{"formula": "TaNi₂Ga contact to 6H-SiC(0001̄)", "xc": "ML-r²SCAN with HSE06 band edges", "remark": "this method failed a lab check", "Schottky barrier height for electrons [eV]": 1.11}
{"formula": "V₃Ge contact to AlN(0001̄)", "xc": "ML-r²SCAN with HSE06 band edges", "remark": "this method failed a lab check", "Schottky barrier height for electrons [eV]": 2.33}